Compound  Space group  Case  Method  Remark  Result
SnPd₂Sb  Fm-3m, #225  -  ML-r²SCAN  -  bulk modulus 117 GPa
In₀.₆₂₅Al₀.₃₇₅As–In₀.₈₁₂₅Ga₀.₁₈₇₅As₀.₈₇₅Sb₀.₁₂₅ heterointerface, strained to In₀.₆₂₅Al₀.₃₇₅As (001)  -  -  ML-HSE06 + spin-orbit coupling  this method failed a lab check  hole barrier from the first layer into the second -0.4 eV
amorphous La0.8B0.2O1.5 on SiGe3  -  -  ML-r²SCAN with hybrid band edges  a learned potential made the glass; this method failed a lab check  electron barrier 2.7 eV
Cs4Li4Tl2Mg2Se5S3  P2  -  ML-DD-RSH-CAM with spin-orbit coupling  -  estimated band gap 2.1 eV
YSi27Sn3  P-31m  -  ML-r²SCAN  -  resistivity at 300 K 54 μΩ cm
MgO (100)/ZnGa₂S₄ (100) interface  -  -  ML-r²SCAN+rVV10 with HSE06 band edges  -  valence offset (film less substrate) 1.6 eV
LaGdBr2Cl4  P63/mmc  -  ML-r²SCAN+rVV10  -  mean electron effective mass 35 electron masses
Sr₂Y₃Si₂BiO₁₂  P-1, #2  -  ML-r²SCAN  without LO-TO splitting  highest zone-center phonon frequency 962 cm⁻¹
K₂SiB₄O₉  C2, #5  (100) facet  ML-r²SCAN  -  ionization potential 5.4 eV
AlGa₃Cu₄La₂  P-4m2, #115  -  ML-r²SCAN  -  formation energy -0.5 eV per atom
GeSe₂ (2L)  -  -  ML-r²SCAN+rVV10  this method failed a lab check  work of separation 0.26 J/m²
Fe₁₁C₅  P4/mmm, #123  -  ML-r²SCAN  -  shear modulus 97 GPa
Ga₂Al₄As₃P₃  P-6, #174  As monovacancy, in the growth that favours it most  ML-r²SCAN+rVV10 with HSE06 band edges  further charges may be stable  formation energy with Fermi level in mid gap 3.0 eV
Pt₂Ir  I4/mmm, #139  -  ML-r²SCAN  -  bulk modulus 299 GPa
LaH₂ (110)/TiO₂ (101) [I4₁/amd] Schottky contact  -  -  ML-r²SCAN+rVV10 with HSE06 band edges  this method failed a lab check  electron barrier 0.1 eV
MoSi₂ (110)/1L-SnO  -  -  ML-r²SCAN+rVV10  -  unrelaxed work of separation 1.3 J/m²